Surrogate-model predictions

Interstitial C next to interstitial K in zinc-blende AlAs was studied in estimated HSE06 (remark: shallow levels aren't counted), where its transition level above valence band (+2/+1) equals 0.01 eV. The nearest-neighbour pair of S substituting for O and Hf occupying one Zr site in monoclinic ZrO2 was studied in ML-estimated HSE06, where its complex binding energy for total charge +2 equals -0.03 eV. Within estimated HSE06, Be on Sr's site next to Se on O's site in tetragonal SrTiO3 [I4/mcm] is found to have a charge-conserving binding energy for Be_Sr(0) + Se_O(+4) → Be_Sr–Se_O(+4) of 1.51 eV. The N_C-Fe_i pair in 4H-SiC [P63mc] was studied in ML-predicted HSE06, where its association energy for N_C(+1) + Fe_i(+1) → N_C–Fe_i(+2) equals -0.51 eV. F on O's site next to Na on Al's site in corundum (Al2O3) was studied in ML-HSE06, where its binding energy for E_F pinned at mid-gap equals 1.59 eV. Within ML-HSE06, C on the Si site paired with P substituting for Si in diamond cubic Si [Fd-3m] (remark: shallow levels aren't counted) is found to have a transition level above valence band (0/-1) of 0.89 eV. A complex of interstitial F and an empty Si lattice site at nearest-neighbour separation in low quartz (SiO2) was studied in ML-HSE06 (remark: shallow levels aren't counted), where its -1/-3 charge-state transition energy above the VBM equals 5.03 eV. Si occupying one O site and Be at a site normally held by Ga side by side in monoclinic Ga2O3 was studied in ML-predicted HSE06, where its binding energy (attraction positive) for Be_Ga(0) + Si_O(+5) → Be_Ga–Si_O(+5) equals 4.05 eV.